Machine-learning estimates, not calculations

{"compound": "polar orthorhombic hafnium dioxide", "space_group": "Pca21, no. 29", "system": "Nb_Hf-Cu_Hf complex", "method": "ML-estimated HSE", "remark": "shallow levels aren't counted", "transition level above valence band (0/-1) [eV]": 1.67}